TlSmS2 (R-3m), at 300 K by ML-r2SCAN+rVV10 => lattice thermal diffusivity 1.31 mm²/s
ZrNbSi4 (Immm) by ML-r²SCAN => average volume per atom 15.9 Å3/atom